Rough figures, taken from calculations and perturbed at random

When a Ga-for-Si substitution adjacent to a C-for-Si substitution in zinc-blende Si<sub>0.5</sub>Ge<sub>0.5</sub> (an ordered alloy) is calculated with approximate hybrid DFT (HSE06) (remark: C_Si–Ga_Si(-1) can rearrange into a lower defect; C_Si(0) can rearrange into a lower defect), the pairing energy (Fermi level in the middle of the gap, isolated defects minus complex) is -0.08 eV. We ran approximate hybrid DFT (HSE06) on N on O's site next to a vacancy of O in ZrSiO4 [I41/amd] and found that its pairing energy (N<sub>O</sub><sup>-</sup> + V<sub>O</sub><sup>2-</sup> → (N<sub>O</sub>–V<sub>O</sub>)<sup>3-</sup>, isolated defects minus complex) is -0.21 eV. When the O vacancy adjacent to a Ga-for-Al substitution in alpha-aluminium oxide is calculated with approximate hybrid DFT (HSE06), the pairing energy (Ga<sub>Al</sub><sup>0</sup> + V<sub>O</sub><sup>2+</sup> → (Ga<sub>Al</sub>–V<sub>O</sub>)<sup>2+</sup>, isolated defects minus complex) is 0.28 eV. We ran approximate hybrid DFT (HSE06) on the Ge vacancy adjacent to a P-for-Ge substitution in alpha-quartz germanium oxide [P3<sub>1</sub>21] (remark: P_Ge–v_Ge can rearrange into a lower defect; v_Ge can rearrange into a lower defect) and found that its pairing energy (P<sub>Ge</sub><sup>+</sup> + V<sub>Ge</sub><sup>2-</sup> → (P<sub>Ge</sub>–V<sub>Ge</sub>)<sup>-</sup>, isolated defects minus complex) is 2.3 eV. When the Cu vacancy adjacent to the Cu vacancy in cuprite dicopper oxide is calculated with approximate hybrid DFT (HSE06) (remark: the host may rearrange around v_Cu(0)), the pairing energy (neutral defects, isolated defects minus complex) is 0.25 eV. When the O vacancy adjacent to a Ca-for-Y substitution in cubic yttrium(III) oxide is calculated with approximate hybrid DFT (HSE06) (remark: at or just beyond a band edge in HSE06), the trap level E<sub>t</sub> − E<sub>v</sub> (−/2−) is 5.69 eV. We ran approximate hybrid DFT (HSE06) on an Y-for-Hf substitution adjacent to a Sn-for-Hf substitution in monoclinic hafnium dioxide [P2<sub>1</sub>/c] and found that its trap level E<sub>t</sub> − E<sub>v</sub> (+/0) is 0.6 eV. We ran approximate hybrid DFT (HSE06) on an Al-for-Si substitution in hafnium(IV) silicate [I4<sub>1</sub>/amd] and found that its donor ionization energy (+/0) is 7.03 eV. When Li in an interstitial position adjacent to a Sn-for-Si substitution in α-quartz silicon(IV) oxide is calculated with approximate hybrid DFT (HSE06), the pairing energy (Sn<sub>Si</sub><sup>-</sup> + Li<sub>i</sub><sup>+</sup> → (Sn<sub>Si</sub>–Li<sub>i</sub>)<sup>0</sup>, isolated defects minus complex) is 1.89 eV. When the In vacancy adjacent to a Mg-for-In substitution in zinc-blende indium monophosphide [F-43m] is calculated with approximate hybrid DFT (HSE06) (remark: Mg_In–v_In(0) can rearrange into a lower defect; the host may rearrange around Mg_In–v_In(0); Mg_In–v_In can rearrange into a lower defect), the trap level E<sub>t</sub> − E<sub>v</sub> (0/3−) is 1.21 eV. When Ti-vacancy-assisted migration of Ti-site Cr in titanium(IV) carbide [Fm-3m] (rock-salt) is calculated with approximate DFT (r2SCAN) (remark: The search reached its limit of time before it had tried every likely hop, so a lower path is likelier than usual; The C atoms round a vacancy of Ti can bond to each other in many ways, of which a search meets only some), the migration barrier in all three dimensions is 7.21 eV. We ran approximate hybrid DFT (HSE06) on the O vacancy adjacent to a Ge-for-La substitution in A-lanthanum(III) oxide and found that its pairing energy (neutral defects, isolated defects minus complex) is 2.48 eV. We ran approximate hybrid DFT (HSE06) on an O-for-N substitution adjacent to an O-for-N substitution in hexagonal boron nitride (remark: the host may rearrange around O_N–O_N(-2)) and found that its pairing energy (Fermi level at the conduction band minimum, isolated defects minus complex) is 2.89 eV. When substitutional Mg adjacent to substitutional Be in diamond (carbon) is calculated with approximate hybrid DFT (HSE06), the pairing energy (Be<sub>C</sub><sup>-</sup> + Mg<sub>C</sub><sup>+</sup> → (Be<sub>C</sub>–Mg<sub>C</sub>)<sup>0</sup>, isolated defects minus complex) is 6.3 eV. We ran approximate hybrid DFT (HSE06) on a Zn-for-Ga substitution adjacent to a Te-for-As substitution in CuAu-type In<sub>0.5</sub>Ga<sub>0.5</sub>As (an ordered alloy) and found that its pairing energy (neutral defects, isolated defects minus complex) is 0.97 eV. When Sn migration by the interstitial mechanism in CaF2 [Fm-3m] (fluorite-type, charge 0) is calculated with approximate hybrid DFT (HSE06) (remark: r2SCAN's barrier changed by -0.34 eV from the smaller supercell to the larger, so it may not be converged in the cell's size), the migration barrier in all three dimensions is 1.36 eV.